# Values estimated by a neural network for real and hypothetical materials (not first-principles results)

compound	space group	method	bulk modulus [GPa]
Ga<sub>7</sub>P	R-3m	ML-r2SCAN+rVV10	66
Li<sub>2</sub>CoRuO<sub>4</sub>	Pmn2<sub>1</sub>	ML-r2SCAN+U	95
SnAs4O12	P4122	ML-DFT (r2SCAN)	99
Ga4Ge3O12	Pnma	ML-DFT (r2SCAN)	133